Estimates from a network trained on simulations for known or invented materials (not simulated directly).

According to ML-r²SCAN, Sr<sub>2</sub>ScUS<sub>6</sub> in P2<sub>1</sub>/c has a Fröhlich α (holes) of 6.8. At the ML-r²SCAN+rVV10 and r²SCAN level, SrCa<sub>2</sub>PbSe<sub>4</sub> in C2 shows a Fröhlich α (holes) of 2.29. At the ML-r²SCAN level, MgSiAs<sub>2</sub> in I-42d shows a Fröhlich α (holes) of 0.237. According to ML-r²SCAN+rVV10 and r²SCAN, triclinic RuCs$_2$Cl$_6$ in #2 has a Fröhlich α (holes) of 6.2. At the ML-r²SCAN+rVV10 and r²SCAN level, monoclinic CaNaK$_8$Ge$_3$Cl$_{23}$ in #11 shows a Fröhlich α (holes) of 11.0. According to ML-r²SCAN, DyIn2W2N7 in P-1 has a Fröhlich α (holes) of 2.01. At the ML-r²SCAN+rVV10 and r²SCAN level, InSbSe in Cm shows a Fröhlich α (holes) of 0.60. According to ML-r²SCAN, Sr<sub>3</sub>TaSiP<sub>3</sub>N<sub>10</sub> in Cm has a Fröhlich α (holes) of 3.2.